Formula	Space group	Theory	CIE L*
SrCa3Mg4B2Pd8	P3m1	ML-DFT-r2SCAN	79.7
Pt4Mg4Gd4LaCa	P42/mnm	ML-DFT-r2SCAN	79.4
Cr4Ni3SrO12	Im-3	ML-r²SCAN+U	52.1
Ti3N	R-3c	ML-DFT-r2SCAN	77.4
IrAu2Ga	Cmmm	ML-DFT-r2SCAN	79.3
AuAgGaSc3	Pm	ML-DFT-r2SCAN	75.3
H3GeC	Pm-3m	ML-DFT-r2SCAN	69.2
BiAlLi2	R-3m	ML-DFT-r2SCAN	78.6
Sb5Zn2Au5	C2/m	ML-DFT-r2SCAN	83.5
Pd2HoSi	Pnma	ML-DFT-r2SCAN	77.8
Lu2In2Fe5Cu5O4	P4/mmm	ML-DFT-r2SCAN	74.8
Ga4PtIr3	P4/mmm	ML-DFT-r2SCAN	74.9
Cu4Rh4Er	P42/nmc	ML-DFT-r2SCAN	82.4
WCaGe2	Amm2	ML-DFT-r2SCAN	72.8
ZrTiCd3Ni24Pb3	Cmmm	ML-DFT-r2SCAN	83.0
AsZn2Al6	P4/mmm	ML-DFT-r2SCAN	93.0